crystal & symmetry & method & optical absorption edge at 10 μm⁻¹ (direct transitions only) [eV] \\
\hline
La2Mn2O7 & C2/m & ML-r2SCAN+U shifted to the HSE06 gap & 3.4 \\
K$_6$Mg$_6$Mn$_2$O$_{11}$ & P-1 & ML-r2SCAN shifted to the HSE06 gap & 5.2 \\
NaZnWO$_5$ & P2$_1$ & ML-r2SCAN+U shifted to the HSE06 gap & 3.7 \\
Al2NaVCl6 & Fm-3m & ML-r2SCAN+U+rVV10 shifted to the HSE06 gap & 4.9 \\
Ca$_3$Te$_2$Se & P-3m1 & ML-r2SCAN+rVV10 shifted to the HSE06 gap & 3.6 \\
USbO$_6$ & C2/m & ML-r2SCAN shifted to the HSE06 gap & 4.3 \\
FrLiPb$_2$Cl$_6$ & P1 & ML-r2SCAN shifted to the HSE06 gap+SOC & 3.6 \\
Sr$_3$YV$_3$O$_{12}$ & Cm & ML-r2SCAN shifted to the HSE06 gap & 5.2 \\